{"compound": "CuGa3Y2Zn4", "space_group": "P-4m2", "method": "ML-r2SCAN", "reflectivity (550 nm) [%]": 49}
{"compound": "InO6Sc3", "space_group": "P-1", "method": "ML-r2SCAN", "largest phonon band gap [cm^-1]": 0}
{"compound": "O5P2", "space_group": "P41212", "system": "at T = 300 K", "method": "ML-r2SCAN", "lattice thermal diffusivity α_L [mm²/s]": 2.9}
{"compound": "PbCo2(HSbO3)3", "space_group": "Cm", "method": "ML-r2SCAN+U", "highest Γ-point LO phonon wavenumber [cm^-1]": 3328}